Task: estimate the ML-r2SCAN+rVV10 with HSE06 band edges result for the interface between V(110) and SiC(11−20) (4H type).
Answer: electron barrier 1.27 eV

Q: What does ML-HSE06 with spin-orbit coupling give for YAsTe [Pnma]?
A: The estimated band gap is 0.19 eV.

Task: estimate the ML model of a dielectric-dependent hybrid with spin–orbit coupling result for LaScO₃/BaSnO₃, strained to Ba₀.₅Sr₀.₅TiO₃ (001) (remark: this method failed a lab check).
Answer: hole barrier from the first layer into the second 0.71 eV

Q: What does ML-r2SCAN+U give for the (10-12) surface of Cr3TeO8 [P63mc]?
A: The surface energy is 1.03 J/m2.

Q: What does ML-r2SCAN+rVV10 give for C₂H₈Cl₂N₄NiSe₂ [#9]?
A: The shear modulus is 7.3 GPa.

Q: What does ML-r2SCAN+rVV10 give for Ta3Bi5 [P4/mmm]?
A: The estimated band gap is 0.00 eV.

Task: estimate the ML-r2SCAN+rVV10 result for bilayer Nb₂CuS₄ (remark: this method failed a lab check).
Answer: work of separation 0.404 J/m²

Task: estimate the ML-r2SCAN+rVV10 result for glassy Ta₀.₆₂Si₀.₂₂Al₀.₁₆O₂.₂₃ (remark: a learned potential made the glass).
Answer: Young's modulus 83 GPa

Q: What does ML-DFT (r2SCAN) give for the (110) surface of Sn2GeNi [Fm-3m]?
A: The work function is 4.35 eV.

Q: What does an ML model of a learned potential give for glassy Si₀.₆₇Al₀.₂₇Ti₀.₀₆O₁.₈₆₅?
A: The density is 2.32 g/cm³.

Task: estimate the ML-hybrid DFT (HSE06) result for the (100) surface of Zn2Ge2Sb3P [C2] (from the bulk band edges).
Answer: ionization energy 4.78 eV

Task: estimate the ML-hybrid DFT (HSE06) result for glassy SiMgOxNy (Si:Mg = 64:36, O:N = 82:18) (remark: a learned potential made the glass).
Answer: estimated gap with tail states 4.54 eV